| Compound | Space group | Case | Theory | Remark | Result |
|---|---|---|---|---|---|
| CaCu2N9 | I41/amd | - | ML-DFT (r2SCAN) | - | plasma frequency 2.0 eV |
| amorphous Si0.73Y0.27O1.012N0.569 | - | - | ML-DFT (r2SCAN) | a learned potential made the glass | formation energy -2.4 eV/atom |
| Ti3Au on InGaP2(001) | - | - | ML-DFT (r2SCAN) | - | interface energy -0.6 J/m² |
| Cr3I7S | #156 | - | ML-hybrid DFT (HSE06) | - | estimated band gap 1.4 eV |
| In2GaF5 | I4mm | - | ML-r²SCAN+rVV10 | - | bulk modulus 23 GPa |
| Ba2AcGe3Pt9 | R3 | - | ML-DFT (r2SCAN) | - | shear modulus 31 GPa |
| Er2Ge2O7 (erbium pyrogermanate) | #44 | - | ML-DFT (r2SCAN) | - | static dielectric constant 13 |
| La-Mg-Al-Co compound La3Mg3Al4Co8 | #47 | - | ML-DFT (r2SCAN) | - | estimated band gap 0.0 eV |
| Al3BBe2S8 | #1 | - | ML-r²SCAN+rVV10 | without LO-TO splitting | highest zone-center phonon 675 cm⁻¹ |
| Cd (0001)–GeO2 (110) (rutile structure) interface | - | - | ML-r²SCAN+rVV10 | this method failed a lab check | work of separation 0.9 J/m² |
| Y12Cu2Zn7 | Imm2 | (001) surface | an ML model of the study of adsorption in HSE06+D4 (starting from r²SCAN's structures) | - | adsorption energy of Cl by HSE06+D4 -3.4 eV |
| Y6Ge4SiAs | P-4 | - | ML-DFT (r2SCAN) | - | estimated band gap 0.0 eV |
| LaSi–CdTe (001) interface | - | - | ML-DFT (r2SCAN) | - | interface energy -0.8 J/m² |
| AsIrO4 | Cmmm | (010) surface | an ML model of the study of adsorption in HSE06+D4 (starting from r²SCAN's structures) | - | adsorption energy of H by HSE06+D4 -0.8 eV |
| LiTlBiI5 | C2/c | - | ML-r²SCAN+rVV10 | - | formation energy -0.7 eV per atom |
| La-Mg-Ag compound LaMg8Ag4 | #139 | (3 2 1)-oriented surface | ML-DFT (r2SCAN) | - | work function 3.6 eV |